Surrogate-model predictions

[ML-HSE06] alpha-SnO, B on Sn's site next to interstitial Mn: binding energy evaluated at the valence band's top = 1.16 eV
[surrogate HSE06] crystalline InGaZnO4, with Ga and Zn ordered in rows, first-neighbour pair formed by the Ta_Zn substitutional defect and Na substituting for Zn: binding energy (positive if they attract) (Fermi level at the conduction band's bottom) = 0.59 eV
[ML-predicted HSE06] Hf0.5Zr0.5O2 in hafnia's polar orthorhombic form, with Hf and Zr in alternate (001) planes, Li at a Zr site beside an Al atom occupying a Zr site: binding energy for Al_Zr(-1) + Li_Zr(-1) → Al_Zr–Li_Zr(-2) = 0.85 eV
[estimated HSE06] o-HfO2 in Pca21, nearest-neighbour pair of the Zr-on-Hf substitution and Sn on the Hf sublattice: pair binding energy for a Fermi level at the conduction band's bottom = -0.34 eV
[surrogate HSE06 hybrid DFT] α-Al2O3 in R-3c, N on O's site next to interstitial vanadium (V, which isn't a vacancy): E_bind for (N_{O}-vanadium_{i})^× from N_{O}′ + vanadium_{i}^• (> 0 is attractive) = 1.15 eV
[surrogate HSE06] diamond cubic Si in Fd-3m, As_Si-Li_i pair: binding energy (positive if they attract) (As_Si(+1) + Li_i(+1) → As_Si–Li_i(+2)) = -0.47 eV
[ML-predicted HSE06] monoclinic Ga2O3, As on the O site next to Sn on the Ga site: energy lowering upon pairing, As_O(-1) + Sn_Ga(+1) → As_O–Sn_Ga(0) = 0.6 eV
[estimated HSE06] zinc-blende ZnTe, Lu at a Zn site paired with a Fe_i interstitial: binding energy (positive if they attract) (Lu_Zn(+1) + Fe_i(+1) → Lu_Zn–Fe_i(+2)) = -0.15 eV
[ML-predicted HSE06] baddeleyite (ZrO2), substitutional Nb on the Zr sublattice next to O at a Zr site: fixed-charge binding energy (q = -4) = 0.69 eV
[ML-estimated HSE06] bulk 2H-MoS2, nearest-neighbour configuration of the Ba_Mo substitutional defect and substitutional Ta on the Mo site: pair binding energy for a Fermi level at mid-gap = -0.08 eV
[ML-estimated HSE06] 4H-SiC, Bi_Si-P_Si pair: binding energy (positive if they attract) (Bi_Si(-1) + P_Si(+1) → Bi_Si–P_Si(0)) = 0.55 eV
[estimated HSE06] wurtzite AlN, Fe on Al's site next to O on N's site: complex binding energy for total charge -2 = 0.65 eV
[ML-predicted HSE06] rutile SnO2, Nb_Sn-Nb_Sn pair: binding energy (positive if they attract) (Nb_Sn(+1) + Nb_Sn(+1) → Nb_Sn–Nb_Sn(+2)) = -0.18 eV
[surrogate HSE06] bulk hexagonal BN, Ca substituting for B and K at an interstitial site side by side: binding energy associated with Ca_B(-1) + K_i(+1) → Ca_B–K_i(0) = 2.12 eV
[estimated HSE06] wurtzite GaN in P63mc, Te_N-H_i pair: charge-conserving binding energy for Te_N(+1) + H_i(+1) → Te_N–H_i(+2) = -0.33 eV
[ML-HSE06] rutile TiO2, In on the Ti sublattice and Li substituting for Ti side by side: binding energy with the Fermi level at the host's own trapped hole's level = 0.5 eV